Estimated by a model fitted to DFT

[ML-predicted r2SCAN+rVV10] hexagonal GaN(10-10)/AgSbF6(110) junction: work of separation = 0.82 J/m^2
[ML-predicted r2SCAN+rVV10] Fm-3m LaH2(111) on P42/mnm Ti2N(110): work of separation = 2.02 J/m^2
[ML-predicted r2SCAN+rVV10] Fm-3m Cu(111) on R-3c IrF3(01-12) (remark: this method failed a lab check: work of separation): work of separation = 1.56 J/m^2
[ML-predicted r2SCAN+rVV10] Be(10-11)/MgPd(110) junction: work of separation = 2.89 J/m^2
[ML-predicted r2SCAN+rVV10] Au(110)/ZrGe2(010) junction: work of separation = 2.41 J/m^2
[ML-predicted r2SCAN+rVV10] CsBr(110)/TmNiSb(100) junction: work of separation = 0.67 J/m^2
[ML-predicted r2SCAN+rVV10] HfSiS(001)/CoSi(100) junction: work of separation = 0.82 J/m^2
[ML-predicted r2SCAN+rVV10] PbI2(0001)/NaCl(110) junction: work of separation = 0.21 J/m^2
[ML-predicted r2SCAN+rVV10] P63/mmc Os(10-10) on P63/mmc Re(10-10): work of separation = 7.63 J/m^2
[ML-predicted r2SCAN+rVV10] P63/mmc Cr2AlC(0001) on P-3m1 MgI2(0001) (remark: this method failed a lab check: work of separation): work of separation = 0.23 J/m^2
[ML-predicted r2SCAN+rVV10] Sn(100) on rock salt-type CaO(110) (remark: this method failed a lab check: a work of adhesion's change between two substrates): work of separation = 1.13 J/m^2
[ML-predicted r2SCAN+rVV10] Fm-3m Fe3Si(110) on Pm-3m Ca3SnO(110) (remark: this method failed a lab check: work of separation): work of separation = 1.31 J/m^2
[ML-predicted r2SCAN+rVV10] F-43m SiC(111)B on Pnma BaCO3(100): work of separation = 0.95 J/m^2
[ML-predicted r2SCAN+rVV10] FeNi(100)/BaB2O4(11-20) junction (remark: this method failed a lab check: work of separation): work of separation = 0.76 J/m^2
[ML-predicted r2SCAN+rVV10] V(110) on C49-type HfSi2(111) (remark: this method has passed no lab check, and failed one on pairs that react): work of separation = 4.55 J/m^2
[ML-predicted r2SCAN+rVV10] CoPt(101)/InSe(0001) [P6_3/mmc] junction (remark: this method failed a lab check: work of separation): work of separation = 0.74 J/m^2
[ML-predicted r2SCAN+rVV10] TiSi(210)/Mo(110) junction: work of separation = 4.03 J/m^2
[ML-predicted r2SCAN+rVV10] Zr5Si3(10-10)/ScSe(100) junction: work of separation = 1.93 J/m^2
[ML-predicted r2SCAN+rVV10] Im-3m Na(100) on Cmcm CrB(010): work of separation = 1.25 J/m^2
[ML-predicted r2SCAN+rVV10] YPt3(100)/SrHg(100) junction: work of separation = 3.32 J/m^2
[ML-predicted r2SCAN+rVV10] Mg(0001)/CaAgP(10-10) junction (remark: this method failed a lab check: work of separation): work of separation = 1.68 J/m^2
[ML-predicted r2SCAN+rVV10] Ga(010) on CaTiO3(100) (orthorhombic perovskite structure) (remark: this method failed a lab check: a work of adhesion's change between two substrates): work of separation = 0.83 J/m^2
[ML-predicted r2SCAN+rVV10] tetragonal PbTiO3(100)/KLaTe2(01-12) junction: work of separation = 0.5 J/m^2
[ML-predicted r2SCAN+rVV10] Fe(111)/CuAu(001) junction: work of separation = 3.85 J/m^2